Surrogate-model predictions

ML-HSE06 predicts that a substitutional Ag atom complexed with a substitutional Te atom in diamond cubic elemental silicon [No. 227] (remark: shallow levels aren't counted) has an acceptor ionization energy (-/0) of 0.91 eV.